Machine-learning estimates, not calculations

YCu₅(0001) grown on YNi₂(111) by estimated r2SCAN+rVV10 -> interface separation energy 3.52 J/m²
CoGa(110) grown on PtS₂(0001) by estimated r2SCAN+rVV10 (remark: this method failed a lab check: work of separation) -> interface separation energy 0.94 J/m²
TlBiTe₂(0001) grown on AlAs(111)A by estimated r2SCAN+rVV10 -> interface separation energy 0.38 J/m²
TiSi₂(010) [Cmcm] grown on InNbO₄(010) by estimated r2SCAN+rVV10 (remark: this method failed a lab check: work of separation) -> interface separation energy 2.56 J/m²
Al(111) grown on Pr₂O₂Se(01-11) by estimated r2SCAN+rVV10 (remark: this method failed a lab check: work of separation) -> interface separation energy 0.94 J/m²
HfRu(100) grown on tetragonal BaTiO₃(110) by estimated r2SCAN+rVV10 (remark: this method failed a lab check: work of separation) -> interface separation energy 2.53 J/m²
Ca(100) grown on Y₂Si₂O₇(110) by estimated r2SCAN+rVV10 (remark: this method failed a lab check: work of separation) -> interface separation energy 0.93 J/m²
WSi₂(101) grown on tetragonal ZrO₂(100) by estimated r2SCAN+rVV10 (remark: this method failed a lab check: work of separation) -> interface separation energy 1.27 J/m²
NiSb(10-10) grown on GdTaO₄(010) by estimated r2SCAN+rVV10 (remark: this method failed a lab check: work of separation) -> interface separation energy 0.32 J/m²
Ge₂ON₂(110) grown on Bi₂O₂Se(112) by estimated r2SCAN+rVV10 -> interface separation energy 1.1 J/m²
ZnAl₂Te₄(100) grown on TiCoSb(110) by estimated r2SCAN+rVV10 -> interface separation energy 1.01 J/m²
CrO₂(100) grown on Cs₂TeCl₆(110) by estimated r2SCAN+rVV10 (remark: this method failed a lab check: work of separation) -> interface separation energy 0.52 J/m²
V₃Sn(110) grown on NiMnSb(110) by estimated r2SCAN+rVV10 -> interface separation energy 3.75 J/m²
ScAl₃(100) grown on BaNb₇O₉(001) by estimated r2SCAN+rVV10 -> interface separation energy 2.12 J/m²
ThGe(100) grown on SrMg₂As₂(10-11) by estimated r2SCAN+rVV10 (remark: this method failed a lab check: work of separation) -> interface separation energy 1.14 J/m²
Cu(111) grown on YPo(100) by estimated r2SCAN+rVV10 -> interface separation energy 1.6 J/m²